Rough figures, taken from calculations and perturbed at random.

The approximate hybrid DFT (HSE06) value of the change in the band discontinuities ΔE$_v$ and ΔE$_c$ (AlAs minus GaAs) for iron sitting on aluminum or gallium sites where the AlAs layer meets the underlying GaAs(001) (at a coverage of 1.56 × 10¹⁴ atoms cm⁻²) is about 0.0 eV.
As for substitutional C on the Si site at the GaP/Si(001) interface (at a coverage of 1.69 × 10¹⁴ atoms cm⁻²), the change in the band discontinuities (GaP minus silicon) with approximate DFT (r2SCAN) comes out at about 0.02 eV.
The approximate hybrid DFT (HSE06) value of the change in the band offsets of Ge relative to Si$_{0.25}$Ge$_{0.75}$ for Ge on (001)-oriented Si$_{0.25}$Ge$_{0.75}$ with Pb occupying Ge or Si lattice sites at the interface (at a coverage of 1.59 × 10¹⁴ atoms cm⁻²) (remark: the alloy is an ordered stand-in) is 0.00 eV.
For interstitial O at the Ge/Si(110) interface (at a coverage of 0.8 × 10¹⁴ atoms cm⁻²), the band offset shift (Ge − Si) expected from approximate DFT (r2SCAN) is 0.0 eV.
Based on approximate DFT (r2SCAN), the change in the band discontinuities ΔE$_v$ and ΔE$_c$ (In$_{0.5}$Al$_{0.5}$As minus In$_{0.5}$Ga$_{0.5}$As) for substitutional Fe on the Al, Ga or In site at the In$_{0.5}$Al$_{0.5}$As/In$_{0.5}$Ga$_{0.5}$As(001) heterointerface (at a coverage of 1.44 × 10¹⁴ atoms cm⁻²) is estimated at 0.00 eV.
